Ca3Si2N4 in P21/c, at T = 300 K / ML-r²SCAN / isotopically pure lattice thermal conductivity 7.9 W/(m K)
ordered Cd0.25Zn0.75Se in Pmn21, at T = 300 K / ML-r2SCAN+rVV10 / isotopically pure lattice thermal conductivity 7.1 W/(m K)
Sc4GeSe4 in C2/m, at 300 K / ML-r2SCAN+rVV10 / isotopically pure lattice thermal conductivity 7.5 W/(m K)
Na2Ni(SeS4)2·2H2O in P-1, at 300 K / ML-r2SCAN+U / isotopically pure lattice thermal conductivity 0.84 W/(m K)
Tl2Ag2NpSe4 in P21, at T = 300 K / ML-r2SCAN+rVV10 / isotopically pure lattice thermal conductivity 0.39 W/(m K)
SnAs2O7 in C2/c, at T = 300 K / ML-r²SCAN / isotopically pure lattice thermal conductivity 5.8 W/(m K)
FrBaSb4S8 in P-1, at T = 300 K / ML-r2SCAN+rVV10 / isotopically pure lattice thermal conductivity 0.65 W/(m K)
ordered In0.5GaAl0.5O3 in P63/mcm, temperature: 300 / ML-r²SCAN / mean lattice thermal conductivity with one isotope of each element at 300 K by the Boltzmann equation in r2SCAN 20.1 W/(m K)
ordered MgSi4.5Sn1.5N8O in P-1, at T = 300 K / ML-r²SCAN / isotopically pure lattice thermal conductivity 17.9 W/(m K)
Li3SiSn2Ge2Te3As in Pca21 / ML-r²SCAN / mean lattice thermal conductivity with one isotope of each element at 300 K by the Boltzmann equation in r2SCAN 2.33 W/(m K)
Gd3YRh4Se12 in P-3m1, temperature: 300 / ML-r²SCAN / mean lattice thermal conductivity with one isotope of each element at 300 K by the Boltzmann equation in r2SCAN 1.97 W/(m K)
BaCa3UW3O16 in P21, at T = 300 K / ML-r²SCAN / isotopically pure lattice thermal conductivity 1.19 W/(m K)